# Approximate values from a learned model (not calculations)

ML-GW (G0W0@r²SCAN) run on monoclinic LaNbVO6 (No. 5) finished: estimated bandgap = 1.96 eV
ML-HSE run on triclinic AuBi7Ga24O48 (No. 1) finished: estimated bandgap = 2.57 eV
ML-HSEsol run on monoclinic Hg16Mg8TeSe16S7 (No. 6) finished: estimated bandgap = 0.88 eV
ML-HSE run on NaHF2 (I4/mcm) finished: estimated bandgap = 9.74 eV
ML-HSE run on VSr2F (Amm2) finished: estimated bandgap = 0.00 eV
ML-HSE run on cubic GaTa4Te4Se4 (No. 216) finished: estimated bandgap = 0.38 eV
ML-HSE06 with spin-orbit coupling run on monoclinic La6AsP5 (No. 12) finished: estimated bandgap = 0.00 eV
ML-HSE run on monoclinic Tl(CH4ON2)Cl·H2O (No. 5) finished: estimated bandgap = 4.71 eV
ML-HSE run on tetragonal BaBeSi (No. 129) finished: estimated bandgap = 0.00 eV
ML-HSE run on rhombohedral CuIn2S4 (No. 166) finished: estimated bandgap = 0.00 eV
ML-HSE run on orthorhombic NbI2Cl2 (No. 71) finished: estimated bandgap = 1.87 eV
ML-HSEsol run on trigonal BaCdRu4O8 (No. 162) finished: estimated bandgap = 0.76 eV
ML-HSE run on rhombohedral Li4CuAl3O8 (No. 166) finished: estimated bandgap = 2.83 eV
ML-HSE run on monoclinic ordered Ba1.2Sr1.8O2 (No. 14) finished: estimated bandgap = 0.00 eV
ML-G0W0 with spin-orbit coupling run on triclinic ordered Zr0.9375Hf0.0625O2 (No. 1) finished: estimated bandgap = 5.72 eV
ML-HSE run on C7H13BrO5 (C2) finished: estimated bandgap = 6.03 eV
ML-HSE run on Cs2Si2S5 (Cmcm) finished: estimated bandgap = 4.26 eV
ML-HSE run on orthorhombic RbKSnTiO5 (No. 59) finished: estimated bandgap = 4.71 eV
ML-HSE run on rhombohedral Rb2BaZn3F12 (No. 166) finished: estimated bandgap = 0.00 eV
ML-HSE run on tetragonal Pd3Y2S6 (No. 123) finished: estimated bandgap = 1.14 eV
ML-HSE run on triclinic CoFe3(LaO4)6 (No. 1) finished: estimated bandgap = 1.85 eV
ML-HSE run on trigonal Ga36TcTe17Se18 (No. 156) finished: estimated bandgap = 1.19 eV
ML-HSE run on monoclinic C6H14Cl2Al2O2Pt (No. 7) finished: estimated bandgap = 4.55 eV
ML-HSE06+D3 run on orthorhombic AlOCl (No. 29) finished: estimated bandgap = 6.18 eV
ML-GW (G0W0@r²SCAN) run on trigonal Sm6ScBi6Br3O18 (No. 158) (remark: 4f levels left out) finished: estimated bandgap = 3.48 eV
ML-HSE run on tetragonal TiVIn2 (No. 123) finished: estimated bandgap = 0.00 eV
ML-HSE run on trigonal PdScPaO6 (No. 149) finished: estimated bandgap = 3.13 eV
ML-HSE run on tetragonal SrAs2F12 (No. 82) finished: estimated bandgap = 8.29 eV
ML-HSE run on Mg2FeOsO6 (R3) finished: estimated bandgap = 2.22 eV
ML-HSE run on cubic TlAlS2 (No. 227) finished: estimated bandgap = 2.69 eV
ML-HSE run on Na6AgBr8 (Fm-3m) finished: estimated bandgap = 0.03 eV
ML-HSE run on Na2AgI3 (Cmc21) finished: estimated bandgap = 3.91 eV